| Formula | Symmetry | Method | Remark | Highest Γ-point phonon frequency [cm-1] |
|---|---|---|---|---|
| Cs24LaPr7Sb16O48 | P-3m1 | ML-r²SCAN | without LO-TO splitting | 767 |
| SrV2O6 (strontium metavanadate) | R-3m, rhombohedral | ML-r2SCAN+U | without LO-TO splitting | 958 |